# Surrogate-model predictions for possibly hypothetical materials (not first-principles results)

Na2NiBr4 in Cmmm
functional: ML-r2SCAN+U shifted to the HSE06 gap
estimated onset above band gap: 0.223 eV

Cd$_{2}$Cs$_{12}$MgRb$_{6}$Te$_{12}$ in P$\bar{1}$, no. 2
functional: ML-r2SCAN+rVV10 shifted to the HSE06 gap
estimated onset above band gap: 0.150 eV

Tl3Co2AgBr8 in P2/m
functional: ML-r2SCAN+U shifted to the HSE06 gap
estimated onset above band gap: 0.148 eV

H$_{6}$InK$_{2}$Li in R$\bar{3}$m, no. 166
functional: ML-r2SCAN shifted to the HSE06 gap
estimated onset above band gap: 1.203 eV